Machine-learning estimates, not calculations

We ran ML-estimated HSE06 on the Ge–vacancy complex (Ge_{Si}–Vac_{Si}) in c-elemental silicon and found that its E_bind for Ge_{Si}[0] + Vac_{Si}[-2] ⇌ (Ge_{Si}–Vac_{Si})[-2] (positive means attraction) is 0.39 eV.
We ran ML-predicted HSE06 on As on N's site next to interstitial O in wurtzite GaN (space group P63mc) and found that its E_bind for As_{N}[0] + O_{i}[0] ⇌ (As_{N}–O_{i})[0] (positive means attraction) is 0.08 eV.
We ran ML-estimated HSE06 on the B–Mn complex (B_{In}–Mn_{Zn}) in indium gallium zinc oxide (space group P2/m) (ordered alloy) and found that its E_bind for E_F at midgap (positive means attraction) is 0.12 eV.
When the Ge–Li complex (Ge_{Al}–Li_{i}) in θ-aluminium oxide (space group C2/m) is calculated with estimated HSE06, the E_bind for Ge_{Al}[-1] + Li_{i}[+1] ⇌ (Ge_{Al}–Li_{i})[0] (positive means attraction) is 1.05 eV.
We ran surrogate HSE06 on S on O's site next to Ti on Hf's site in HfSiO4 (space group I41/amd) and found that its E_bind for S_{O}[+2] + Ti_{Hf}[0] ⇌ (S_{O}–Ti_{Hf})[+2] (positive means attraction) is 0.86 eV.
We ran ML-HSE06 on the Cu–Mo complex (Cu_{Zn}–Mo_{Zn}) in B4 zinc(II) oxide and found that its E_bind for E_F at midgap (positive means attraction) is 0.22 eV.
When the Cr–Ni complex (Cr_{i}–Ni_{i}) in anatase titania is calculated with estimated HSE06, the E_bind for neutral defects (positive means attraction) is 0.4 eV.
We ran surrogate HSE06 on the F–Se complex (F_{As}–Se_{As}) in zinc-blende gallium(III) arsenide (space group F-43m) and found that its E_bind for E_F at midgap (positive means attraction) is 0.32 eV.
When the Ca–Mg complex (Ca_{B}–Mg_{B}) in boron nitride (space group F-43m) is calculated with ML-predicted HSE06, the E_bind for E_F at the CBM (positive means attraction) is -0.75 eV.
We ran estimated HSE06 on the Ga–H complex (Ga_{W}–H_{i}) in 2H-tungsten disulphide (space group P63/mmc) and found that its E_bind for E_F at midgap (positive means attraction) is 1.48 eV.
We ran ML-estimated HSE06 on the Cl–Fe complex (Cl_{N}–Fe_{Al}) in wurtzite aluminium nitride and found that its E_bind for Cl_{N}[0] + Fe_{Al}[-1] ⇌ (Cl_{N}–Fe_{Al})[-1] (positive means attraction) is 1.07 eV.
We ran surrogate HSE06 on the Zr–Ni complex (Zr_{Ga}–Ni_{i}) in beta-gallia (space group C2/m) and found that its E_bind for Zr_{Ga}[+1] + Ni_{i}[+2] ⇌ (Zr_{Ga}–Ni_{i})[+3] (positive means attraction) is -0.91 eV.